According to ML-DFT-HSE06, a Mg<sub>2</sub>BeZnS<sub>4</sub>(110) slab in I-42m (from the bulk band edges) has an electron affinity of 2.68 eV.

According to ML-r²SCAN+rVV10, a SrAl<sub>2</sub>Te<sub>4</sub>(010) slab in Cccm (from the bulk band edges) has an electron affinity of 2.35 eV.

According to ML-DFT-HSE06, the (010) surface of BaThOF4 in Fdd2 (from the bulk band edges) has an electron affinity of 0.54 eV.

According to ML-DFT-HSE06, the (10-110) surface of GeAl2Se4 in R-3m (from the bulk band edges) has an electron affinity of 3.74 eV.

According to ML-DFT-HSE06, a Be<sub>2</sub>Ge<sub>3</sub>O<sub>8</sub>(110) slab in Pmn2<sub>1</sub> (from the bulk band edges) has an electron affinity of 4.64 eV.

According to ML-DFT-r2SCAN, a Sr<sub>2</sub>YPaO<sub>6</sub>(010) slab in P2<sub>1</sub>/c (from the bulk band edges) has an electron affinity of 1.94 eV.

At the ML-DFT-HSE06 level, the (001) surface of Sr8AgBi5 in I-4 (from the bulk band edges) shows an electron affinity of 2.35 eV.

According to ML-r²SCAN+rVV10, a Sr<sub>5</sub>SeS<sub>4</sub>(110) slab in C2/m (from the bulk band edges) has an electron affinity of 2.11 eV.